Estimated by a model fitted to DFT

ML-r²SCAN+rVV10 predicts that tungsten(110) [Im$\bar{3}$m] grown on Pd$_{16}$S$_7$(110) [I$\bar{4}$3m] has an ideal work of separation (W$_{sep}$) of 4.2 J/m^2.

ML-r²SCAN+rVV10 gives a film of nickel monoaluminide (110) on B-ended rhenium diboride (0001) (rhenium diboride structure) (remark: this method has passed no lab check, and failed one on pairs that react) a separation work of 2.7 J/m^2.

ML-r²SCAN+rVV10 predicts that Co$_2$AlSi$_2$(0001) [P$\bar{3}$m1] grown on tungsten carbide (10$\bar{1}$0) [P$\bar{6}$m2] has an ideal work of separation (W$_{sep}$) of 3.4 J/m^2.

ML-r²SCAN+rVV10 gives Co$_2$MnSn(110) [Fm$\bar{3}$m] grown on iron monosilicide (110) [P2$_1$3] (remark: this method failed a lab check: work of separation) an ideal work of separation (W$_{sep}$) of 3.9 J/m^2.

ML-r²SCAN+rVV10 gives ThNi$_2$(10$\bar{1}$0) [P6/mmm] grown on Ta$_5$B$_6$(010) [Cmmm] an ideal work of separation (W$_{sep}$) of 5.9 J/m^2.

ML-r²SCAN+rVV10 gives lanthanum monoselenide (100) [Fm$\bar{3}$m] grown on aluminum(100) [Fm$\bar{3}$m] an ideal work of separation (W$_{sep}$) of 1.3 J/m^2.

ML-r²SCAN+rVV10 predicts that FeAl$_6$(100) [Cmcm] grown on NdMg$_2$(110) [Fd$\bar{3}$m] has an ideal work of separation (W$_{sep}$) of 2.4 J/m^2.

ML-r²SCAN+rVV10 predicts that a film of yttrium(0001) on titanium disilicide (111) (C54 structure) (remark: this method has passed no lab check, and failed one on pairs that react) has a separation work of 2.9 J/m^2.